Estimates for ideal, clean interfaces

At the ML-predicted r²SCAN+rVV10 level, WC(112̄0)/Nb₅Ge₃(110) shows a work of separation of 4.59 J/m^2.